Machine-learned estimates follow: all values approximate what the named method would give, and none is a calculation or measurement. Some random noise has been added.

The surrogate r2SCAN data give the interfacial segregation energy (energy at the preferred interface site, taking the semiconductor interior as zero) for the B_i defect sitting between the Ca5Ge3 film and the Si(001) surface (remark: an idealized interface) as -3.0 eV.
Within the surrogate r2SCAN approximation, the segregation energy per dopant atom for an interface between Ca and SiGe(001) containing one Cl atom in an interstitial position (remark: an idealized interface) takes the value -6.8 eV.
For Sc at an interstitial site at the boundary between Si(001) and a film of Hf2Ni (remark: an idealized interface), we find the surrogate r2SCAN dopant segregation energy (positive if the dopant prefers the semiconductor interior to every interface site) to be -3.6 eV.
Checked the surrogate r2SCAN segregation energy (best interface site versus semiconductor bulk, negative values favour pile-up) for substitutional Zn on the Si site at the junction of CaGe (CrB type) and Si(110) (remark: an idealized interface) and got -1.6 eV.
